Estimates for ideal, clean interfaces

When a Ni3Si(110) [Pm-3m]/Al2O3(100) [C2/m] junction is calculated with estimated r²SCAN+rVV10 (remark: this method failed a lab check: work of separation), the work of separation W_sep is 1.05 J/m².